Na2CdGeS4 (No. 31) by ML-HSE06+D3 -> predicted band gap in the presence of spin-orbit coupling 3.2 eV